Estimates for ideal, clean interfaces

Task: estimate the surrogate r2SCAN+rVV10 result for K(110) on LaGaO3(010) (orthorhombic perovskite structure) (remark: this method failed a lab check: a work of adhesion's change between two substrates).
Answer: work of separation 1.7 J/m²

Q: What does surrogate r2SCAN+rVV10 give for rhombohedral Ti8C5 (01-15) on bcc Ta (100)?
A: The work of separation is 3.5 J/m².

Task: estimate the surrogate r2SCAN+rVV10 result for cubic YPt3 (111) on fluorite-type NiSi2 (111).
Answer: work of separation 3.2 J/m²

Q: What does surrogate r2SCAN+rVV10 give for orthorhombic NiGe (001) on trigonal CaSb2O6 (10-11) (remark: this method failed a lab check: work of separation)?
A: The work of separation is 1.4 J/m².

Q: What does surrogate r2SCAN+rVV10 give for antifluorite Rh2P (110) on SiC (110) (F-43m) (remark: this method failed a lab check: work of separation)?
A: The work of separation is 2.7 J/m².

Task: estimate the surrogate r2SCAN+rVV10 result for hexagonal Ta4AlC3 (0001) on rhombohedral RbDyO2 (0001) (remark: this method failed a lab check: work of separation).
Answer: work of separation 0.5 J/m²

Q: What does surrogate r2SCAN+rVV10 give for fcc Cu (110) on tetragonal Y2Ge2O7 (100) (remark: this method failed a lab check: work of separation)?
A: The work of separation is 1 J/m².

Task: estimate the surrogate r2SCAN+rVV10 result for the CuZn (110)–HfC (110) interface (remark: this method has passed no lab check, and failed one on pairs that react).
Answer: work of separation 3.5 J/m²

Q: What does surrogate r2SCAN+rVV10 give for P63/mmc Ti2GaC(0001) on Cmcm ScGe2(010)?
A: The work of separation is 4.8 J/m².

Q: What does surrogate r2SCAN+rVV10 give for rhombohedral Sb2Te3 (0001) on trigonal HfS2 (0001)?
A: The work of separation is 0.3 J/m².

Task: estimate the surrogate r2SCAN+rVV10 result for Pm-3m LaZn(110) on Cm AlGa3N4(010) [wurtzite (11-20)] (remark: this method failed a lab check: work of separation).
Answer: work of separation 1.9 J/m²

Task: estimate the surrogate r2SCAN+rVV10 result for I41md NbP(101) on Fm-3m NdSe(100).
Answer: work of separation 2.2 J/m²

Q: What does surrogate r2SCAN+rVV10 give for Fm-3m Al(111) on I4/mcm Mo5Ge3(101)?
A: The work of separation is 3 J/m².

Q: What does surrogate r2SCAN+rVV10 give for Heusler Co2MnSn (110) on fcc Cu (111)?
A: The work of separation is 3.2 J/m².

Task: estimate the surrogate r2SCAN+rVV10 result for Fm-3m Rb2Te(110) on I41/amd CaCrO4(101).
Answer: work of separation 0.6 J/m²

Q: What does surrogate r2SCAN+rVV10 give for orthorhombic VB (111) on orthorhombic CuTe (001)?
A: The work of separation is 1.2 J/m².